crystal & symmetry & system & functional & remark & result \\
\hline
YZnBe(PO4)F4 & Pmma & - & ML-DFT-r2SCAN & - & bulk elastic modulus 118 GPa \\
GaO(OH) & #62 & (0 1 0) surface & ML-DFT-r2SCAN & - & ionization energy 6.46 eV \\
MgZnGa & P63/mmc & - & ML-DFT-r2SCAN & - & predicted bandgap 0.00 eV \\
Gd$_2$Pt$_3$ & #64 & (0 1 0) surface & an ML model of the study of adsorption in HSE06 (starting from r2SCAN's structures) & - & HSE06 adsorption energy of CO -1.59 eV \\
Sc2NiPtPb2 & Pm & - & ML-DFT-r2SCAN & - & predicted bandgap 0.00 eV \\
Ca$_3$Au$_2$In & #8 & (2 0 -1) surface & an ML model of the study of adsorption in HSE06+D4 (starting from r2SCAN's structures) & - & energy of adsorption of oxygen from D4-corrected HSE06 -1.60 eV \\
Al$_4$N$_2$Te$_3$ & #14 & (1 0 0) surface, from the bulk band edges & ML-r2SCAN+rVV10 & - & ionization energy 5.10 eV \\
tetragonal ScVO$_4$ (101)/trigonal SnSe$_2$ (0001) heterointerface & - & - & ML-r2SCAN+rVV10 with HSE06 band edges & - & valence band lineup (ScVO$_4$ measured from SnSe$_2$) -0.74 eV \\
Sr6CaHf(BO3)6 & R-3 & Si on B's site & ML-r2SCAN with HSE06 band edges & further charges may be stable & (1+/0) thermodynamic transition level above the valence band edge 4.52 eV \\
cubic MgAl$_2$O$_4$ (111)/SiO$_2$ (101) [P4$_1$2$_1$2] heterointerface & - & - & ML-r2SCAN+rVV10 with HSE06 band edges & - & valence band lineup (MgAl$_2$O$_4$ measured from SiO$_2$) 1.45 eV \\
PdTe$_2$/1L-MoTe$_2$ junction & - & - & ML-r2SCAN+rVV10 & - & work per unit area to rigidly separate the interface 0.31 J/m² \\
Hf$_2$Si/BP (001) interface & - & - & ML-r2SCAN with HSE06 band edges & this method failed a lab check & electron barrier height 0.94 eV \\